Calculated results with some random noise added

[approximate HSE06] baddeleyite-type hafnium oxide, (Sc_Hf–N_O) defect complex: (+2/+1) thermodynamic transition level above the valence band edge = 1.64 eV